Estimated by a model fitted to DFT

wurtzite ZnO (P63mc), interstitial Li next to interstitial Zn by ML-predicted HSE06 hybrid DFT -> binding energy of the complex (positive means attraction) for Fermi energy at mid-gap -0.82 eV
alpha-quartz SiO2 (P3221), Ca on Si's site next to interstitial Be by estimated HSE06 hybrid DFT -> binding energy of the complex (positive means attraction) for Fermi energy at the valence band edge 0.76 eV
alpha-germanium, W-Se pair (W_Ge–Se_Ge) by ML-predicted HSE06 hybrid DFT -> binding energy of the complex (positive means attraction) for Fermi energy at the conduction band edge 1.06 eV
h-BN (P63/mmc), Si on B's site next to interstitial Cr by ML-estimated HSE06 hybrid DFT -> binding energy of the complex (positive means attraction) for Si_B× + Cr_i× ⇌ (Si_B–Cr_i)× 2.16 eV
wurtzite gallium nitride, Si-P pair (Si_N–P_N) by estimated HSE06 hybrid DFT -> binding energy of the complex (positive means attraction) for P_N× + Si_N••• ⇌ (P_N–Si_N)••• 1.33 eV
monoclinic zirconia (No. 14), Co-Cl pair (Co_i–Cl_O) by ML-predicted HSE06 hybrid DFT (remark: shallow levels aren't counted) -> E_CBM - E(+3/+2) 2.78 eV
beta-silicon nitride, Ta-Sc pair (Ta_Si–Sc_Si) by estimated HSE06 hybrid DFT (remark: shallow levels aren't counted) -> E(-1/-2) - E_VBM 5.03 eV
zincblende cadmium telluride (No. 216), vacancy-Mg pair (V_Te–Mg_Cd) by surrogate HSE06 hybrid DFT -> binding energy of the complex (positive means attraction) for neutral defects 0.14 eV
ZnTe (F-43m), Ta migration by the interstitial mechanism, zinc-blende, charge +4 by surrogate r2SCAN meta-GGA -> migration barrier 1.67 eV
C (Fd-3m), P on C's site next to interstitial Cl by estimated HSE06 hybrid DFT -> binding energy of the complex (positive means attraction) for neutral defects 1.9 eV
2H-aluminum nitride, Mn-Lu pair (Mn_i–Lu_Al) by ML-predicted HSE06 hybrid DFT -> binding energy of the complex (positive means attraction) for Fermi energy at the valence band edge 0.1 eV
polar orthorhombic hafnium oxide (No. 29), H-Cr pair (H_i–Cr_i) by estimated HSE06 hybrid DFT -> binding energy of the complex (positive means attraction) for Cr_i••• + H_i• ⇌ (Cr_i–H_i)•••• -0.39 eV
diamond cubic silicon, Ti-Ge pair (Ti_Si–Ge_Si) by ML-predicted HSE06 hybrid DFT -> binding energy of the complex (positive means attraction) for Fermi energy at the valence band edge 0.08 eV
2H-molybdenum disulfide, S-Sc pair (S_i–Sc_Mo) by ML-estimated HSE06 hybrid DFT (remark: shallow levels aren't counted) -> E(-1/-2) - E_VBM 1.09 eV
cubic scandium oxide (No. 206), Mg-As pair (Mg_Sc–As_Sc) by surrogate HSE06 hybrid DFT -> binding energy of the complex (positive means attraction) for As_Sc•• + Mg_Sc× ⇌ (As_Sc–Mg_Sc)•• 0.42 eV
hexagonal germanium dioxide, Be-Te pair (Be_i–Te_O) by ML-HSE06 hybrid DFT -> binding energy of the complex (positive means attraction) for Fermi energy at the conduction band edge 0.87 eV
4H-silicon carbide (No. 186), In-Be pair (In_C–Be_C) by ML-HSE06 hybrid DFT -> binding energy of the complex (positive means attraction) for Be_C′ + In_C• ⇌ (Be_C–In_C)× 2.04 eV
fluorite calcium fluoride, Re-Cd pair (Re_Ca–Cd_Ca) by ML-estimated HSE06 hybrid DFT -> binding energy of the complex (positive means attraction) for Cd_Ca× + Re_Ca• ⇌ (Cd_Ca–Re_Ca)• 0.31 eV
zircon-type hafnium silicate, Mg-La pair (Mg_Si–La_Hf) by surrogate HSE06 hybrid DFT (remark: shallow levels aren't counted) -> E(0/-1) - E_VBM 0.98 eV
InGaZnO4 (IGZO) (No. 10), O-Mg pair (O_i–Mg_Ga), alloy in an ordered configuration by estimated HSE06 hybrid DFT (remark: shallow levels aren't counted) -> E(0/-1) - E_VBM 1.37 eV
rhombohedral LaAlO3 (R-3c), As on Al's site next to Si on La's site by ML-HSE06 hybrid DFT (remark: shallow levels aren't counted) -> E(-1/-3) - E_VBM 4.78 eV
rutile tin dioxide, Mn-Zn pair (Mn_i–Zn_Sn) by ML-predicted HSE06 hybrid DFT (remark: shallow levels aren't counted) -> E_CBM - E(+2/+1) 1.66 eV
hexagonal lanthanum oxide (No. 164), Cd–vacancy pair moving on the La sublattice, charge state -3 by surrogate r2SCAN meta-GGA -> migration barrier 1.64 eV
bixbyite indium oxide, Cr-Ge pair (Cr_i–Ge_In) by ML-predicted HSE06 hybrid DFT -> binding energy of the complex (positive means attraction) for Ge_In• + Cr_i••• ⇌ (Ge_In–Cr_i)•••• -0.71 eV